Within ML-DFT-r2SCAN, BiIn3O8Sr2 [R3m, No. 160] is found to have a static dielectric constant of 12.